Machine-learning estimates, not calculations

1. Pm-3n Mo3Ge(111) on P63/mmc CaIn2P2(0001): surrogate r2SCAN+rVV10 (remark: this method failed a lab check: work of separation) ideal work of separation (W_sep) 3.06 J/m²
2. TaB(010) [Cmcm]/YSi₂(10-10) [P6/mmm] interface: surrogate r2SCAN+rVV10 ideal work of separation (W_sep) 4.22 J/m²